Estimated by a model fitted to DFT

1. beta-Ga2O3 [C2/m, #12], S at the O position neighboring Mo at the Ga position: surrogate HSE06 binding energy (positive if they attract) (between neutral defects) 0.06 eV
2. Si, N interstitial neighboring a substitutional Zn atom: ML-estimated HSE06 binding energy (positive if they attract) (Zn_Si(-1) + N_i(+1) → Zn_Si–N_i(0)) 1.55 eV
3. zinc-blende GaAs [F-43m], Mo on Ga's site next to a vacancy of As: surrogate HSE06 binding energy (positive if they attract) (between neutral defects) 1.56 eV
4. AlAs, Mg at the Al position neighboring Fe at the Al position: surrogate HSE06 binding energy (positive if they attract) (between neutral defects) 0.45 eV
5. β-Si3N4, O interstitial neighboring a missing N atom: ML-estimated HSE06 binding energy (positive if they attract) (v_N(+1) + O_i(0) → v_N–O_i(+1)) 2.93 eV
6. AlN, Lu at the Al position neighboring As at the N position: ML-HSE06 binding energy (positive if they attract) (As_N(+1) + Lu_Al(0) → As_N–Lu_Al(+1)) 0.15 eV
7. wurtzite BeO, missing Be atom neighboring Li at the Be position: ML-HSE06 binding energy (positive if they attract) (Fermi level at the conduction band's bottom) -1.16 eV
8. rhombohedral LaAlO3, Cr interstitial neighboring Li at the La position: ML-predicted HSE06 binding energy (positive if they attract) (Li_La(-2) + Cr_i(0) → Li_La–Cr_i(-2)) 0.94 eV
9. GaN, O interstitial neighboring a missing Ga atom: ML-estimated HSE06 binding energy (positive if they attract) (v_Ga(-2) + O_i(0) → v_Ga–O_i(-2)) 1.67 eV
10. α-Al2O3, Cu interstitial neighboring a Cu interstitial: surrogate HSE06 binding energy (positive if they attract) (Cu_i(+1) + Cu_i(+2) → Cu_i–Cu_i(+3)) -0.32 eV
11. 2H-MoS2 [P63/mmc], Sb on Mo's site next to a vacancy of Mo: ML-predicted HSE06 binding energy (positive if they attract) (Sb_Mo(-1) + v_Mo(-2) → Sb_Mo–v_Mo(-3)) -0.37 eV
12. α-quartz SiO2 [P3221], vacancy of Si next to interstitial Na: surrogate HSE06 binding energy (positive if they attract) (Fermi level at the conduction band's bottom) 3.38 eV
13. 2H-WSe2, P at the Se position neighboring La at the W position: ML-estimated HSE06 binding energy (positive if they attract) (La_W(+1) + P_Se(0) → La_W–P_Se(+1)) 0.88 eV
14. Si2N2O [Cmc2_1, #36], Se at the O position neighboring Lu at the Si position: ML-HSE06 binding energy (positive if they attract) (Lu_Si(0) + Se_O(0) → Lu_Si–Se_O(0)) 1.48 eV
15. zircon-type HfSiO4, P at the Si position neighboring F at the O position: ML-estimated HSE06 binding energy (positive if they attract) (F_O(+1) + P_Si(+1) → F_O–P_Si(+2)) -0.4 eV
16. monoclinic ZrO2, native Zr interstitial neighboring Sr at the Zr position: estimated HSE06 binding energy (positive if they attract) (Sr_Zr(-2) + Zr_i(+4) → Sr_Zr–Zr_i(+2)) 2.23 eV